Machine-learning estimates, not calculations

compound & functional & remark & W_sep [J/m2] \\
\hline
cubic Co2MnSi(110) covered by trigonal Ti2O(01-11) & surrogate r2SCAN+rVV10 & - & 3.7 \\
rhombohedral NaInS2(10-11) covered by orthorhombic YCuS2(001) & surrogate r2SCAN+rVV10 & - & 0.54 \\
β-W(110) covered by fcc Th(110) & surrogate r2SCAN+rVV10 & - & 4.04 \\
orthorhombic YSi(111) covered by cubic PdCu3(100) & surrogate r2SCAN+rVV10 & - & 2.87 \\
P4132 Mo3Al2C(110) on F-43m GaP(110) & surrogate r2SCAN+rVV10 & this method failed a lab check: work of separation & 2.23 \\
hexagonal CuS(0001) covered by hexagonal Hf2S(0001) & surrogate r2SCAN+rVV10 & - & 4.64 \\
P6/mmm HfB2(11-20) on P21212 Pd7Se4(010) & surrogate r2SCAN+rVV10 & - & 4.03 \\
orthorhombic Ru5Si3(110) covered by hexagonal Ta4AlC3(0001) & surrogate r2SCAN+rVV10 & - & 5.27 \\
tetragonal MoSi2(110) covered by α-V3S(110) & surrogate r2SCAN+rVV10 & - & 3.67 \\
cubic FeSi(110) covered by hexagonal MoC(10-10) & surrogate r2SCAN+rVV10 & this method failed a lab check: work of separation & 4.1 \\
P63/mmc ZrNi3(0001) on Fm-3m LaN(100) & surrogate r2SCAN+rVV10 & this method failed a lab check: work of separation & 1.82 \\
Im-3m Ta(110) on Pm-3m SrMg(110) & surrogate r2SCAN+rVV10 & - & 2.11 \\
antifluorite Li2O(111) covered by Ruddlesden-Popper Ca3Ti2O7(110) & surrogate r2SCAN+rVV10 & - & 0.82 \\
orthorhombic CaTi2O4(010) covered by rhombohedral Ni3C(01-12) & surrogate r2SCAN+rVV10 & - & 2.6 \\
trigonal SrGeTeO6(11-22) covered by trigonal SrMg2As2(0001) & surrogate r2SCAN+rVV10 & - & 1.55 \\
cubic YN(100) covered by hexagonal YCu5(10-10) & surrogate r2SCAN+rVV10 & this method failed a lab check: work of separation & 1.48 \\